formula, theory, remark, n-SBH [eV]
fcc Ag (111) on top of thortveitite-type In2Si2O7 (110), ML-r2SCAN+rVV10 with HSE06 band edges, this method failed a lab check, 1.11
tetragonal VNi3 (112) on top of tetragonal HgCdTe2 (001) [zincblende (100)], ML-r2SCAN+rVV10 with HSE06 band edges, this method failed a lab check, -0.36
orthorhombic Ir2Si (010) on top of orthorhombic MgB4 (100), ML-r2SCAN+rVV10 with HSE06 band edges, this method failed a lab check, 1.10
orthorhombic NiGe (011) on top of rhombohedral CuAlO2 (01-12), ML-r2SCAN+rVV10 with HSE06 band edges, this method failed a lab check, 1.56
δ-NbN (100) on top of cubic CsPbBr3 (100), ML-r2SCAN+rVV10 with HSE06 band edges, this method failed a lab check, -0.34
cubic YB6 (111) on top of orthorhombic Si2N2O (010), ML-r2SCAN+rVV10 with HSE06 band edges, this method failed a lab check, 3.94
"anti-ThCr2Si2-type Gd2BiO2 (001) on top of zinc-blende ZnTe (100), coincidence cell 2", ML-r2SCAN+rVV10 with HSE06 band edges, this method failed a lab check; 4f levels left out, 1.20
bcc Ta (110) on top of thortveitite-type In2Si2O7 (010), ML-r2SCAN+rVV10 with HSE06 band edges, this method failed a lab check, 0.41
P63/mmc Ho(10-10) on Fm-3m NaCl(110), ML-r2SCAN+rVV10 with HSE06 band edges, this method failed a lab check; 4f levels left out, 0.98
orthorhombic Cu2GeTe3 (121) on top of rhombohedral RbNdS2 (10-14), ML-r2SCAN+rVV10 with HSE06 band edges, this method failed a lab check; 4f levels left out, 1.36
hexagonal Ti5Si3 (10-10) on top of rhombohedral Cs2O (0001), ML-r2SCAN+rVV10 with HSE06 band edges, this method failed a lab check, 1.65
fcc Al (100) on top of β-TeO3 (10-11), ML-r2SCAN+rVV10 with HSE06 band edges, this method failed a lab check, -0.40